Surrogate-model predictions

- hafnium zirconate (Pc, No. 7), Na on the Hf site adjacent to P on the O site, ordered alloy phase: estimated hybrid DFT (HSE06) (remark: shallow levels aren't counted) trap level Et − Ev (2−/0) 3.19 eV
- alpha-quartz SiO2 (P3221), Y on Si's site next to interstitial K: ML-predicted hybrid DFT (HSE06) (remark: shallow levels aren't counted) trap level Et − Ev (+/2+) 0.36 eV
- 4H-SiC (P63mc), Ru on Si's site next to interstitial Cu: ML-estimated hybrid DFT (HSE06) pair binding energy (> 0 is attractive) for Ru_Si× + Cuᵢ• -> (Ru_Si–Cuᵢ)• 0.76 eV
- rutile SnO2 (P42/mnm), Cd on Sn's site next to Ga on Sn's site: ML-predicted hybrid DFT (HSE06) (remark: shallow levels aren't counted) trap level Et − Ev (3−/2−) 1.96 eV
- β-gallia, Li on the Ga site adjacent to Nb on the Ga site: ML-hybrid DFT (HSE06) (remark: shallow levels aren't counted) trap level Et − Ev (−/0) 3.74 eV
- CuAu-I ordered InGaAs₂, Na on the Ga site adjacent to P on the Ga site, ordered alloy phase: ML-predicted hybrid DFT (HSE06) pair binding energy (> 0 is attractive) for EF at the VBM 0.99 eV
- germanium, Te at a substitutional site adjacent to a Na interstitial defect: ML-estimated hybrid DFT (HSE06) pair binding energy (> 0 is attractive) for EF at the CBM 0.13 eV
- elemental silicon, Ag at a substitutional site adjacent to Al at a substitutional site: surrogate hybrid DFT (HSE06) (remark: shallow levels aren't counted) trap level Et − Ev (0/+) 0.11 eV
- gallium(III) arsenide, O on the As site adjacent to a Cu interstitial defect: ML-predicted hybrid DFT (HSE06) (remark: shallow levels aren't counted) trap level Et − Ev (0/2+) 0.43 eV
- hexagonal lanthanum(III) oxide (P3̄m1, No. 164), vacancy-mediated Cl diffusion on the O sublattice, charge state +3: ML-predicted hybrid DFT (HSE06) migration barrier 1.23 eV
- c-boron nitride, Cl on the N site adjacent to a Be interstitial defect: ML-predicted hybrid DFT (HSE06) (remark: shallow levels aren't counted) trap level Et − Ev (+/2+) 4.66 eV
- bixbyite yttrium(III) oxide (Ia3̄, No. 206), Pd hopping between interstitial positions, charge state +4: estimated DFT (r2SCAN) migration barrier 2.05 eV
- elemental silver, vacancy-mediated Li diffusion on the Ag sublattice: ML-predicted DFT (r2SCAN) migration barrier 0.4 eV
- aluminium nitride, Zr on the Al site adjacent to a Ni interstitial defect: ML-predicted hybrid DFT (HSE06) pair binding energy (> 0 is attractive) for neutral defects 0.69 eV
- zinc-blende ZnS (F4̄3m, No. 216), Al on the Zn site adjacent to In on the Zn site: surrogate hybrid DFT (HSE06) (remark: shallow levels aren't counted) trap level Et − Ev (0/+) 3.29 eV
- monoclinic zirconium oxide (P2₁/c, No. 14), Ta on the Zr site adjacent to a N interstitial defect: estimated hybrid DFT (HSE06) (remark: shallow levels aren't counted) trap level Et − Ev (3+/4+) 1.09 eV